Estimates for ideal, clean interfaces

* InBi (001) [P4/nmm] on an Al2O3 (11-23) [R-3c] substrate: estimated r2SCAN+rVV10 (remark: this method failed a lab check: work of separation) work of separation W_sep 0.63 J/m^2
* Pm-3m ScAl3(100) on Fd-3m ZnGa2O4(100): estimated r2SCAN+rVV10 (remark: this method failed a lab check: work of separation) work of separation W_sep 2.92 J/m^2
* CoGa (111) [Pm-3m] on an Ag3Sn (100) [Pmmn] substrate: estimated r2SCAN+rVV10 work of separation W_sep 2.54 J/m^2
* TaB (001) [Cmcm] on an InVO4 (010) [Cmcm] substrate: estimated r2SCAN+rVV10 (remark: this method failed a lab check: work of separation) work of separation W_sep 2.66 J/m^2
* Bi(0001) on SrO-ended SrTiO3(001) (cubic perovskite structure): estimated r2SCAN+rVV10 (remark: this method failed a lab check: a work of adhesion's change between two substrates) work of separation W_sep 0.37 J/m^2
* InP (111)A [F-43m] on a RbSmSe2 (0001) [R-3m] substrate: estimated r2SCAN+rVV10 work of separation W_sep 0.32 J/m^2
* CoSi (110) [P213] on an AgAlTe2 (110) [I-42d] substrate: estimated r2SCAN+rVV10 (remark: this method failed a lab check: work of separation) work of separation W_sep 1.13 J/m^2
* Ni2Si (100) [Pnma] on a FeAs2 (010) [Pnnm] substrate: estimated r2SCAN+rVV10 (remark: this method failed a lab check: work of separation) work of separation W_sep 2.42 J/m^2
* Zr (10-11) [P63/mmc] on a LaH2 (110) [Fm-3m] substrate: estimated r2SCAN+rVV10 work of separation W_sep 1.77 J/m^2
* LaH2 (111) [Fm-3m] on a ZrSi2 (001) [Cmcm] substrate: estimated r2SCAN+rVV10 work of separation W_sep 1.91 J/m^2
* CoPt (001) [P4/mmm] on a Zr2Ni (110) [I4/mcm] substrate: estimated r2SCAN+rVV10 work of separation W_sep 5.1 J/m^2
* MgGeAs2 (110) [I-42d] on an AgInS2 (110) [I-42d] substrate: estimated r2SCAN+rVV10 work of separation W_sep 1.3 J/m^2
* W (110) [Pm-3n] on a TiB2 (10-11) [P6/mmm] substrate: estimated r2SCAN+rVV10 work of separation W_sep 4.45 J/m^2
* Hf3Te2 (001) [I4/mmm] on a HfO2 (001) [Pbca] substrate: estimated r2SCAN+rVV10 (remark: this method failed a lab check: work of separation) work of separation W_sep 0.43 J/m^2
* TaN (10-11) [P-6m2] on a CaSnO3 (01-12) [R-3] substrate: estimated r2SCAN+rVV10 (remark: this method failed a lab check: work of separation) work of separation W_sep 3.22 J/m^2
* Fm-3m ZrC(100) on Pm-3m TiRu(100): estimated r2SCAN+rVV10 work of separation W_sep 3.45 J/m^2